Estimated by a model fitted to DFT

Q: What does ML-predicted HSE06 give for a nearest-neighbor pair of a V_N vacancy and yttrium in place of one gallium atom in wurtzite GaN?
A: The binding energy (positive if they attract) (Y_Ga(0) + v_N(+3) → Y_Ga–v_N(+3)) is 0.42 eV.

Q: What does ML-HSE06 give for a complex of the Zn_Ge substitutional defect and a single Na atom replacing Ge at nearest-neighbour separation in alpha-quartz GeO2 [P3121]?
A: The energy lowering upon pairing, Na_Ge(+1) + Zn_Ge(0) → Na_Ge–Zn_Ge(+1) is 2.5 eV.

Q: What does estimated HSE06 give for substitutional Be on the Ga site paired with the Re-on-Ga substitution at nearest-neighbour distance in beta-Ga2O3 [C2/m]?
A: The binding energy (positive if they attract) (Be_Ga(-1) + Re_Ga(0) → Be_Ga–Re_Ga(-1)) is 0.11 eV.

Task: estimate the estimated HSE06 result for interstitial Ni next to interstitial Ni in zinc-blende InP [F-43m].
Answer: charge-neutral pair binding energy 0.28 eV

Q: What does ML-predicted HSE06 give for one Al atom in place of a host Ge atom immediately neighbouring In substituting for Ge in diamond-cubic Ge [Fd-3m]?
A: The binding energy for all-neutral constituents is -0.12 eV.

Task: estimate the ML-estimated HSE06 result for indium on the silicon site next to scandium in place of one silicon atom in diamond cubic Si [Fd-3m].
Answer: binding energy (positive if they attract) (In_Si(-1) + Sc_Si(0) → In_Si–Sc_Si(-1)) 0.58 eV

Q: What does surrogate HSE06 give for the K_Zr-Li_i complex in zircon, ZrSiO4?
A: The energy lowering upon pairing, K_Zr(-3) + Li_i(+1) → K_Zr–Li_i(-2) is 1.54 eV.

Q: What does estimated HSE06 give for a Sc atom occupying an In site next to Sn replacing an In atom in cubic In2O3?
A: The energy released by the reaction Sc_In(0) + Sn_In(+1) → Sc_In–Sn_In(+1) is 0.03 eV.

Q: What does surrogate HSE06 give for a complex of a vacancy on the Y sublattice and C at a site normally held by O at nearest-neighbour separation in bixbyite Y2O3?
A: The binding energy at E_F = mid-gap is 5.11 eV.

Task: estimate the ML-HSE06 result for the Be_Al-F_O pair in alpha-Al2O3.
Answer: fixed-charge binding energy (q = +2) 0.06 eV

Q: What does estimated HSE06 give for the nearest-neighbour configuration of the Na interstitial and one Sc atom in place of a host W atom in 2H-WSe2 [P63/mmc]?
A: The complex binding energy, Sc_W(-2) + Na_i(+1) → Sc_W–Na_i(-1) is 0.88 eV.

Task: estimate the ML-HSE06 result for one F atom in place of a host Si atom directly beside interstitial Li in 4H-SiC [P63mc].
Answer: binding energy (attraction positive) for F_Si(-2) + Li_i(+1) → F_Si–Li_i(-1) 3.12 eV

Q: What does ML-estimated HSE06 give for B in place of one Si atom next to Se replacing an O atom in α-quartz SiO2?
A: The binding energy of the complex formed via B_Si(-1) + Se_O(0) → B_Si–Se_O(-1) is 0.63 eV.

Q: What does ML-estimated HSE06 give for a nearest-neighbor pair of the titanium vacancy and substitutional selenium on the oxygen sublattice in anatase TiO2?
A: The binding energy for E_F pinned at mid-gap is 3.93 eV.

Task: estimate the ML-estimated HSE06 result for substitutional Ga on the Hf site with Na at a site normally held by Zr as its nearest neighbour in HfZrO4 [Pc] (an ordered alloy).
Answer: defect-pair binding energy for Ga_Hf(-1) + Na_Zr(-3) → Ga_Hf–Na_Zr(-4) -0.19 eV

Task: estimate the estimated HSE06 result for a complex of F at an interstitial site and one Si atom in place of a host Hf atom at nearest-neighbour separation in polar orthorhombic HfO2.
Answer: binding energy for Si_Hf(-2) + F_i(-1) → Si_Hf–F_i(-3) 0.35 eV

Q: What does surrogate HSE06 give for substitutional scandium on the cadmium sublattice paired with a titanium atom occupying a cadmium site in zinc-blende CdTe?
A: The binding energy, neutral complex from neutral partners is 0.1 eV.

Task: estimate the estimated HSE06 result for Si substituting for As paired with an extra, interstitial O atom in zinc-blende GaAs.
Answer: binding energy (positive if they attract) (Fermi level at the valence band's top) 0.37 eV

Q: What does ML-estimated HSE06 give for Ca on La's site next to P on O's site in rhombohedral LaAlO3?
A: The stabilization energy of the pair in Ca_La(-1) + P_O(+3) → Ca_La–P_O(+2) is 1.01 eV.

Task: estimate the ML-estimated HSE06 result for Mg on Cu's site next to Ti on Cu's site in cuprite Cu2O.
Answer: binding energy (positive if they attract) (Mg_Cu(0) + Ti_Cu(+1) → Mg_Cu–Ti_Cu(+1)) 0.24 eV

Task: estimate the estimated HSE06 result for substitutional Ga on the Sb sublattice paired with a Ta atom occupying a Ga site in zinc-blende GaSb [F-43m].
Answer: binding energy of the complex formed via Ga_Sb(-1) + Ta_Ga(0) → Ga_Sb–Ta_Ga(-1) 0.37 eV

Q: What does surrogate HSE06 give for a F_N substitution paired with W substituting for B in cubic BN?
A: The pair binding energy (F_N(0) + W_B(0) → F_N–W_B(0)) is 3.11 eV.

Task: estimate the estimated HSE06 result for one Ba atom in place of a host Zr atom in the first coordination shell of a single Y atom replacing Zr in monoclinic ZrO2.
Answer: neutral-state association energy 0.66 eV

Task: estimate the ML-HSE06 result for the nearest-neighbour pair of a vacancy left by a missing N atom and Sn on the Al sublattice in wurtzite AlN [P63mc].
Answer: binding energy for E_F pinned at mid-gap 0.47 eV

Task: estimate the surrogate HSE06 result for a Ti atom occupying a B site next to a V_B vacancy in cubic BAs [F-43m].
Answer: binding energy (positive if they attract) (Ti_B(+1) + v_B(-1) → Ti_B–v_B(0)) 1.31 eV

Task: estimate the ML-HSE06 result for one O atom in place of a host S atom adjacent to a single Hf atom replacing Zn in zinc-blende ZnS [F-43m].
Answer: binding energy (attraction positive) for Hf_Zn(+1) + O_S(0) → Hf_Zn–O_S(+1) 0.38 eV

Q: What does ML-predicted HSE06 give for one Y atom in place of a host W atom in the first coordination shell of the P_W substitutional defect in 2H-WS2 [P63/mmc]?
A: The binding energy for P_W(0) + Y_W(-1) → P_W–Y_W(-1) is 0.61 eV.

Q: What does ML-predicted HSE06 give for N substituting for O with substitutional Mg on the Be site as its nearest neighbour in wurtzite BeO?
A: The binding energy (positive if they attract) (Mg_Be(0) + N_O(0) → Mg_Be–N_O(0)) is 0.21 eV.

Task: estimate the ML-predicted HSE06 result for interstitial N beside a Ti_Sn substitution in rutile SnO2.
Answer: binding energy (positive if they attract) (between neutral defects) 0.55 eV

Task: estimate the surrogate HSE06 result for the Cr_i defect directly beside an interstitial Te atom in ZnTe [F-43m].
Answer: binding energy of the pair in charge state +2 0.43 eV

Task: estimate the ML-estimated HSE06 result for Fe at an interstitial site as a nearest neighbour of Sn substituting for C in diamond.
Answer: neutral binding energy 0.44 eV

Q: What does estimated HSE06 give for Co substituting for Si in the first coordination shell of an extra F atom between lattice sites in SiGe, ordered as zinc blende (the real alloy is random)?
A: The binding energy when E_F lies at mid-gap is 0.32 eV.